At the ML-r2SCAN and r2SCAN+rVV10 level, K5CuSbAs3N2 in P4, tetragonal shows a phonon contribution to the static permittivity of 3.8.
According to ML-r2SCAN and r2SCAN+rVV10, BaGa2SnSe6 in P1, triclinic has a phonon contribution to the static permittivity of 7.